A machine-learned model estimated all of the following values to approximate the stated functional; they are not calculations or measurements. Some random noise has been added.

The pairing energy (isolated neutral defects minus neutral pair, positive if bound) for an interstitial Sc atom adjacent to W occupying one Sn site in SnO2, according to ML-HSE06, is about 0.2 eV.
We consider the S_Si substitutional defect at an interface site in the LaSn3 (relaxed from COD 5910073)/SiGe(110) stack (remark: an idealized interface), for which the ML-r2SCAN best-site segregation energy (interface minus semiconductor interior) is -3.09 eV.
The table lists the ML-r2SCAN segregation energy (minimum dopant energy over interface sites minus its energy within the semiconductor) for In at a site normally held by Ge in the interfacial region of IrSn/Ge(001) (remark: an idealized interface) as about -1.19 eV.
We report the ML-HSE06 binding energy (separated minus paired, all defects neutral) for Si (Fd-3m) containing a substitutional Zn atom and Br at a site normally held by Si as nearest neighbours as 2.9 eV.
For interstitial Li and B occupying one Ge site in adjacent positions in the germanium lattice, the pair binding energy (energy of the isolated neutral defects minus that of the neutral pair) expected from ML-HSE06 is about 0.6 eV.
In the case of the Nb_i defect attached to a vacancy decorated with one Bi on adjacent substitutional sites in germanium, the attachment energy (one extra neutral interstitial joining a neutral cluster, positive if bound) from ML-HSE06 is 2.20 eV.
When Sc2O3 (Ia-3) containing a single P atom replacing O and interstitial Cl as nearest neighbours is treated with ML-HSE06, the binding energy (drop in energy from two distant neutral defects to one neutral pair) is 1.77 eV.
Applied to one B atom in place of a host Si atom at the Si(001) face beneath a layer of ScNiSi (remark: an idealized interface), ML-r2SCAN gives the segregation energy (minimum dopant energy over interface sites minus its energy within the semiconductor) as about -0.6 eV.
Within ML-HSE06, the neutral-state binding energy for an adsorbed Na atom and substitutional Be on the Mo site on neighbouring sites in monolayer MoS2 comes to 1.76 eV.
In this work, the pair binding energy (energy of the isolated neutral defects minus that of the neutral pair) for β-Si3N4 with substitutional In on the Si site sitting right next to Re on the Si sublattice at the ML-HSE06 level is 1.8 eV.
Our ML-HSE06 estimate of the pair binding energy (neutral charge states, negative if unbound) for the nearest-neighbour pair of Pd on a host lattice site and As occupying one Ge site in germanium is about 1.59 eV.
Result for a complex of one Hf atom in an interstitial position and interstitial Cr at nearest-neighbour separation in BN (P63/mmc), ML-HSE06 level, neutral-pair binding energy: 2.1 eV.
Density functional theory with ML-HSE06 puts the neutral binding energy (referenced to the two isolated neutral defects, positive if pairing is favoured) for the 1NN complex of a single Be atom replacing Si with Au at a site normally held by Si in SiGe at 0.61 eV.
For Cr occupying one Ge site in the first coordination shell of the Pd interstitial in Ge (Fd-3m) (remark: all defects neutral), ML-HSE06 gives the pairwise binding energy as 1.01 eV.
The ML-HSE06 result for the pair dissociation energy (energy needed to split the neutral pair into isolated neutral defects) of an extra S atom between lattice sites taken up by a single Zn vacancy in zinc-blende ZnTe is about 2.0 eV.
The ML-r2SCAN data give the interfacial segregation energy for ZrIr3 on Si(111) with interstitial Cr at the interface (remark: an idealized interface) as -1.6 eV.
In the ML-r2SCAN description of fluorite-type PbF2(111) covered first with Al impurities at 4.4e14 cm⁻² and then with V(110) (remark: not checked against measurements), the relaxed interfacial work of separation is 1.3 J/m2.
The entry for a single H interstitial at the interface of Ge(001) with an overlayer of GdSi2 (ThSi2 type) (remark: an idealized interface) records the ML-r2SCAN segregation energy (energy change on moving the dopant from inside the semiconductor to its most stable interface site) as -1.58 eV.
